{"formula": "Ti₃Cd₄CuTe₄S₅", "sg": "P-3m1", "xc": "ML-r2SCAN+rVV10", "cohesive energy per atom [eV atom⁻¹]": 3.8}